Surrogate-model predictions

L12 Ni3Si(110)/ReO3-type UO3(110) interface by ML-r²SCAN+rVV10 (remark: this method failed a lab check: work of separation) -> separation work 2.05 J/m²